Machine-learning estimates, not calculations

When TiSi₂(010) (Cmcm) deposited on fcc Ni(111) is calculated with ML-r2SCAN+rVV10, the work of separation is 4.6 J/m2. We ran ML-r2SCAN+rVV10 on Cd(0001) on CeO2(111) (fluorite structure) (remark: this method failed a lab check: a work of adhesion's change between two substrates) and found that its work of separation is 0.8 J/m2. When P6/mmm YCo5(0001) on P63/mmc WSe2(0001) is calculated with ML-r2SCAN+rVV10 (remark: this method failed a lab check: work of separation), the work of separation is 1.3 J/m2. We ran ML-r2SCAN+rVV10 on Pu2C3-type Y₂C₃(100) deposited on tetragonal AlGaAs₂(112) [zincblende (110)] (remark: this method failed a lab check: work of separation) and found that its work of separation is 1.4 J/m2.